Surrogate-model predictions

HfO2 [Pca21], Lu on Hf's site next to interstitial Cu
functional: ML-predicted HSE
association energy ((Lu_Hf-Cu_i)^{4-} formed from Lu_Hf^{-} + Cu_i^{3-}, energy released on pairing): -0.02 eV